Surrogate-model predictions

{"formula": "fcc Pd (100)/cubic GeTe (110) junction", "xc": "surrogate r2SCAN+rVV10", "remark": "this method failed a lab check: work of separation", "work of separation (WoS) [J m⁻²]": 2.7}